Estimates for ideal, clean interfaces

At the surrogate r²SCAN+rVV10 level, hexagonal NiAs(10-11) on a trigonal Ag2F(10-10) substrate shows a work of separation of 1.74 J/m².
According to surrogate r²SCAN+rVV10, palmierite-type Sr3V2O8(01-15) on a tetragonal SnO(001) substrate has a work of separation of 0.4 J/m².
According to surrogate r²SCAN+rVV10, wurtz-stannite Cu2ZnSiS4(010) on a trigonal La2O2Se(0001) substrate has a work of separation of 0.58 J/m².
According to surrogate r²SCAN+rVV10, grossite CaAl4O7(100) on a tetragonal BaTe3(100) substrate has a work of separation of 0.32 J/m².
At the surrogate r²SCAN+rVV10 level, hexagonal WC(10-10) on a matlockite-type PbBrF(001) substrate (remark: this method failed a lab check: work of separation) shows a work of separation of 0.3 J/m².
According to surrogate r²SCAN+rVV10, hexagonal WB2(0001) on an orthorhombic RuB2(110) substrate has a work of separation of 5.85 J/m².
At the surrogate r²SCAN+rVV10 level, tetragonal V8N(110) on a cubic CuBr(110) substrate (remark: this method failed a lab check: work of separation) shows a work of separation of 2.24 J/m².
According to surrogate r²SCAN+rVV10, rhombohedral MgPdF6(0001) on a palmierite-type Ba3P2O8(0001) substrate has a work of separation of 0.82 J/m².
According to surrogate r²SCAN+rVV10, P6/mmm ThNi2(0001) on Pnma Co2Si(100) has a work of separation of 4.64 J/m².
According to surrogate r²SCAN+rVV10, P-4m2 AlInAs2(100) [zincblende (110)] on P42/mnm RuIn3(101) has a work of separation of 1.52 J/m².
According to surrogate r²SCAN+rVV10, hexagonal Ru(10-10) on an orthorhombic PdGe(101) substrate has a work of separation of 3.91 J/m².
At the surrogate r²SCAN+rVV10 level, cubic CoSi2(111) on a cubic MgAg(110) substrate shows a work of separation of 2.26 J/m².
According to surrogate r²SCAN+rVV10, CsCl-type NdCd(110) on an orthorhombic Cu2SnTe3(010) substrate has a work of separation of 1.43 J/m².
According to surrogate r²SCAN+rVV10, cubic PrB6(111) on a trigonal Ti6O(0001) substrate has a work of separation of 3.78 J/m².
According to surrogate r²SCAN+rVV10, Im-3m V(100) on Ia-3 Dy2O3(110) (remark: this method failed a lab check: work of separation) has a work of separation of 2.19 J/m².
At the surrogate r²SCAN+rVV10 level, bcc K(110) on a monoclinic Bi2O3(10-1) substrate (remark: this method failed a lab check: work of separation) shows a work of separation of 0.86 J/m².
According to surrogate r²SCAN+rVV10, hexagonal Cd(0001) on a rhombohedral CsICl2(01-12) substrate (remark: this method failed a lab check: work of separation) has a work of separation of 0.27 J/m².
At the surrogate r²SCAN+rVV10 level, P21/c Pb2O3(10-2) on Cmc21 Gd3GaO6(110) shows a work of separation of 1.81 J/m².
At the surrogate r²SCAN+rVV10 level, tetragonal ZrAl3(101) on a cubic BaNbO3(110) substrate shows a work of separation of 1.74 J/m².
According to surrogate r²SCAN+rVV10, D03 Fe3Si(100) on a L10 NbIr(101) substrate has a work of separation of 4.18 J/m².
According to surrogate r²SCAN+rVV10, rhombohedral Ba3Nb2O8(0001) on an orthorhombic TcP3(100) substrate has a work of separation of 0.4 J/m².
According to surrogate r²SCAN+rVV10, orthorhombic Ag3Sn(100) on a cubic antiperovskite Ca3PN(110) substrate (remark: this method failed a lab check: work of separation) has a work of separation of 1.07 J/m².
According to surrogate r²SCAN+rVV10, tetragonal HfH2(112) on a tetragonal TaP(103) substrate has a work of separation of 2.62 J/m².
According to surrogate r²SCAN+rVV10, bcc W(100) on a monoclinic NbTe2(20-1) substrate has a work of separation of 2.37 J/m².